Estimated by a model fitted to DFT

Crystal; Theory; Remark; W_sep [J/m²]
Fm-3m TiC(100) on P-43m Cu3TaTe4(100); ML-estimated r2SCAN+rVV10; this method failed a lab check: work of separation; 0.85
Ccce AuSn4(001) on P42/mnm RuO2(100); ML-estimated r2SCAN+rVV10; -; 1.37
Im-3m Li(110) on Im-3m Na(100); ML-estimated r2SCAN+rVV10; -; 0.61
P21/c MoO2(100) on P4/mbm V3B2(100); ML-estimated r2SCAN+rVV10; -; 3.12
film of Ti3O(0001) on YGe(010); ML-estimated r2SCAN+rVV10; -; 3.22
film of BaNb4O6(001) on NbSe2(0001); ML-estimated r2SCAN+rVV10; -; 1.26
film of GdAlO3(100) on Gd2O3(110); ML-estimated r2SCAN+rVV10; -; 1.21
film of β-Co(110) on KBiS2(11-20); ML-estimated r2SCAN+rVV10; this method failed a lab check: work of separation; 1.58
film of MgPd(110) on Ru2B3(10-10); ML-estimated r2SCAN+rVV10; -; 3.19
film of Cr(100) on Ba2In2O5(100); ML-estimated r2SCAN+rVV10; this method failed a lab check: work of separation; 3.52
film of TmTl(100) on Ta2N(0001); ML-estimated r2SCAN+rVV10; -; 3.74
film of Ti(0001) on LuIr2(100); ML-estimated r2SCAN+rVV10; -; 4.99